Properties predicted by machine learning (not simulated directly):

We ran ML-r2SCAN on a dilute solid solution of gallium in molybdenum and found that its solution enthalpy referenced to the pure solute element is -0.22 eV.

When K at the Ba position (K_{Ba}) in Ba2CaH6 in Cmce is calculated with ML-r²SCAN with HSE06 band edges (remark: further charges may be stable), the acceptor level (0/-) above E_v is 0.90 eV.

When K2HgPo in Fm-3m (temperature: 300) is calculated with ML-r²SCAN+rVV10, the isotopically pure average lattice thermal conductivity at 300 K (r2SCAN, BTE) is 0.58 W/(m K).

When the (31-2) surface of BaSrC2N4 in C2/m is calculated with ML-r2SCAN, the surface energy σ is 0.40 J/m².

When the (112) surface plane of LaPtSi in I41md is calculated with ML-RPBE, the H adsorption energy (RPBE) is -0.43 eV.

We ran an ML model of a dielectric-dependent hybrid with spin–orbit coupling on the interface of KNbO3 with LaSc0.75Lu0.25O3 (substrate: SrSnO3(001)) (remark: this method failed a lab check) and found that its band offset VBM(KNbO3) − VBM(LaSc0.75Lu0.25O3) is -0.03 eV.

When diarsenic trisulfide in R-3m is calculated with ML-HSE06, the high-frequency dielectric constant ε_∞ is 17.7.

When amorphous gallium-germanium-arsenic-selenium (6 at.% Ga, 3 at.% Ge, 16 at.% As and 75 at.% Se) is calculated with ML-r²SCAN+D3 (remark: a learned potential made the glass), the estimated bandgap without tail states is 1.52 eV.

When PdLa2 in Fm-3m is calculated with ML-PBEsol, the ΔE_f is -0.49 eV atom⁻¹.

When the (0001) surface plane of MnSnTeO6 in P-31c is calculated with ML-r²SCAN+U, the surface energy σ is 0.76 J/m².

When Ag3In5As2S6 in I-43m is calculated with ML-r²SCAN+rVV10, the B_0 is 58 GPa.

When the (111) surface plane of HfNbBi2 in Amm2 is calculated with ML-r2SCAN, the surface energy σ is 0.81 J/m².